Estimates, from a fitted model

ML-estimated energy gap [electron volts]
EuLuO$_{3}$: 3.81
VAg$_{7}$Se$_{6}$: 0.63
Al$_{0.09}$Ga$_{0.91}$Sb: 0.83
K$_{3}$Ce$_{2}$AsS$_{11}$: 2.13
Cs2AgBi0.11Sb0.89Br6: 2.14
KCu$_{0.03}$Tl$_{0.97}$Te$_{2}$: 0.78
Mg$_{2}$Hg$_{2}$ZnTe$_{5}$: 1.32
ReI5: 0.68
YRhO3: 1.83
MgPbF$_{4}$: 6.16
Cs$_{2}$Sn$_{0.97}$Ga$_{0.03}$I$_{5.99}$: 1.23
LiMgAsO$_{4}$: 5.76
GeInAgSe4: 1.69
CdWN$_{2}$ [I-42d]: 0.91
Zn$_{0.95}$Ca$_{0.05}$O: 3.27
Sn$_{0.3}$Ge$_{0.7}$Se: 1.00
SrNdCrO$_{4}$: 3.05
Ba2Zn2As2O: 1.08
CeSm$_{4}$LuS$_{9}$: 1.39
YB(SbO$_{4}$)$_{2}$: 3.63
Al$_{2}$Zn$_{0.8}$Co$_{0.2}$O$_{4}$: 4.99
CoV$_{1.92}$As$_{0.08}$O$_{6}$: 1.50
B$_{2}$Ga$_{2}$Li$_{2}$O$_{7}$: 4.86
Co(LaO$_{3}$)$_{2}$: 1.16